formula; method; remark; ΔE_c (insulator relative to the semiconductor) [eV]
amorphous DyLaO₃–gallium nitride interface; ML-r2SCAN with hybrid band edges; "a learned potential made the glass; this method failed a lab check; 4f levels left out"; 1.53
amorphous Sr0.5Ta0.5O1.07N0.46 on Si; ML-r2SCAN with hybrid band edges; "a learned potential made the glass; this method failed a lab check"; 1.09
amorphous Hf₀.₉Lu₀.₁O₁.₆₇N₀.₁₉–gallium nitride interface; ML-r2SCAN with hybrid band edges; "a learned potential made the glass; this method failed a lab check"; 1.58
amorphous Ga0.9Hf0.1O1.33N0.15 on GaN; ML-r2SCAN with hybrid band edges; "a learned potential made the glass; this method failed a lab check"; 0.47
amorphous TaₓHf₁₋ₓO₂ (x = 0.6)–gallium arsenide interface; ML-r2SCAN with hybrid band edges; "a learned potential made the glass; this method failed a lab check"; 1.46
amorphous Zr₀.₆Er₀.₄O₁.₈–single-layer tungsten diselenide interface; ML-r2SCAN with hybrid band edges; "a learned potential made the glass; this method failed a lab check; 4f levels left out"; 1.84
amorphous P₀.₅Zr₀.₅O₁.₃₇N₀.₅₉–4H-SiC interface; ML-r2SCAN with hybrid band edges; "a learned potential made the glass; this method failed a lab check"; 1.15
amorphous Ta₀.₇Dy₀.₃O₂.₂–germanium interface; ML-r2SCAN with hybrid band edges; "a learned potential made the glass; this method failed a lab check; 4f levels left out"; 2.03